Surrogate-model predictions

Q: What does ML-predicted r2SCAN+rVV10 give for the cubic MgPd(100)/β-Co(111) interface?
A: The W$_{sep}$ is 2.94 J/m^2.

Q: What does ML-predicted r2SCAN+rVV10 give for the hexagonal Ru(0001)/α-Ti$_{3}$SiC$_{2}$(0001) interface?
A: The W$_{sep}$ is 5.53 J/m^2.

Q: What does ML-predicted r2SCAN+rVV10 give for Im-3m Cr(110) on Pm-3m ScPt3(110)?
A: The W$_{sep}$ is 5.3 J/m^2.

Q: What does ML-predicted r2SCAN+rVV10 give for the hexagonal Hf(10$\bar{1}$1)/chalcopyrite AgAlTe$_{2}$(103) interface (remark: this method failed a lab check: work of separation)?
A: The W$_{sep}$ is 2.33 J/m^2.

Task: estimate the ML-predicted r2SCAN+rVV10 result for the body-centered cubic K(110)/tetragonal Ta$_{2}$Se(001) interface.
Answer: W$_{sep}$ 0.63 J/m^2

Q: What does ML-predicted r2SCAN+rVV10 give for the bct In(110)/orthorhombic PtSi(100) interface?
A: The W$_{sep}$ is 2.13 J/m^2.

Q: What does ML-predicted r2SCAN+rVV10 give for the rhombohedral HgIn(01$\bar{1}$2)/cubic TmAu(100) interface?
A: The W$_{sep}$ is 2.29 J/m^2.

Task: estimate the ML-predicted r2SCAN+rVV10 result for the cation-ordered rock-salt Li$_{3}$NbO$_{4}$(110)/cubic CdS(110) interface.
Answer: W$_{sep}$ 0.57 J/m^2